The point defect N(O) in tetragonal Ba3In2O6 (I4/mmm) was studied in ML-DFT-HSE06 (remark: further charges may be stable), where its (+/0) thermodynamic transition level above the valence band edge equals 0.65 eV.
Cr on Li's site in LiZnAs (P4/nmm) was studied in ML-r2SCAN with HSE06 band edges (remark: further charges may be stable), where its (+/0) thermodynamic transition level above the valence band edge equals 0.51 eV.